Estimated by a model fitted to DFT

Pt interstitial carrying total charge +2 in GeO2 (rutile) was studied in ML-HSE06, where its activation energy for migration equals 1.24 eV.
Diffusing Cr interstitials [+1] in GaN (wurtzite) was studied in ML-r2SCAN, where its rate-limiting migration barrier equals 1.38 eV.
Within ML-estimated r2SCAN, vacancy-mediated lithium diffusion in AlAs (space group F-43m) (zinc-blende, on Al's site, paired with a vacancy of Al, charge -5) is found to have a rate-limiting migration barrier of 1.73 eV.
Within estimated r2SCAN, interstitially diffusing He in fcc Ir is found to have a migration barrier of 0.37 eV.
P(i) in the -1 charge state in ZnTe (zinc-blende) was studied in ML-HSE06, where its migration barrier equals 0.72 eV.
Within ML-r2SCAN, W on interstitial sites carrying total charge +2 in CdTe (zinc-blende) is found to have a migration enthalpy of 1.03 eV.
Within estimated r2SCAN, Cr migration by the vacancy mechanism in SiC (space group P63mc) (4H, on C's site, paired with a vacancy of C, charge -2) is found to have a migration barrier of 4.15 eV.
Interstitial W with charge +2 in BeO (space group P63mc) (wurtzite) was studied in ML-r2SCAN, where its kinetic barrier to long-range diffusion equals 2.22 eV.